Crystal & Theory & Interface spacing [Å] \\
\hline
Ce (111)–NaTaO$_3$ (010) interface & ML-r2SCAN+rVV10 & 2.01 \\
Os (0001)–BaO-terminated BaTiO$_3$ (001) interface & ML-r2SCAN+rVV10 & 3.45 \\
Fe (110)–WC-terminated W$_2$C (110) interface & ML-r2SCAN+rVV10 & 1.42 \\
Ag (111)–YF$_3$ (111) interface & ML-r2SCAN+rVV10 & 2.18 \\
Ga(010) on Zr-ended Zr2SnC(0001) (211 MAX structure) & ML-r2SCAN+rVV10 & 2.25 \\
In(101) on GeO2(110) (rutile structure) & ML-r2SCAN+rVV10 & 2.11 \\
Cu (001)–PbWO$_4$ (101) interface & ML-r2SCAN+rVV10 & 2.13 \\
Co (0001)–ScPO$_4$ (100) interface & ML-r2SCAN+rVV10 & 1.98 \\
Ir (111)–Y$_2$Si$_2$O$_7$ (110) interface & ML-r2SCAN+rVV10 & 2.18 \\
Pt(001) on MoB2(10−14) (rhombohedral MoB2 structure) & ML-r2SCAN+rVV10 & 1.70 \\
In (101)–corundum-structured Al$_2$O$_3$ (01−12) interface & ML-r2SCAN+rVV10 & 2.51 \\
Ag (001)–NbB (010) interface & ML-r2SCAN+rVV10 & 2.31 \\
Na(110) on ZrC(001) (rock salt structure) & ML-r2SCAN+rVV10 & 2.60 \\
La (001)–Sr-terminated SrHfO$_3$ (101) interface & ML-r2SCAN+rVV10 & 2.72 \\
Pb(111) on V2O5(001) (shcherbinaite structure) & ML-r2SCAN+rVV10 & 2.03 \\
Pt$_3$Sn (111)–Ti$_5$Si$_3$ (10−10) interface & ML-r2SCAN+rVV10 & 1.82 \\